These calculated values have been blurred a little, so none is exact

Ti_Hf–Al_Hf in ferroelectric orthorhombic HfO2 was studied in approximate HSE (remark: the host may rearrange around Al_Hf–Ti_Hf(+1)), where its binding energy of the complex for (Al_Hf-Ti_Hf)^+1 from Al_Hf^0 + Ti_Hf^+1 (isolated defects minus complex) equals 0.36 eV.